Machine-learning estimates, not calculations

[ML-r2SCAN+rVV10] P6/mmm TiB2(10-12) on Pnma YCuS2(100) (remark: this method failed a lab check: work of separation): work of separation per unit area = 2.15 J/m^2
[ML-r2SCAN+rVV10] YCu5(10-10)/thorium mononitride (100) interface: work of separation per unit area = 2.31 J/m^2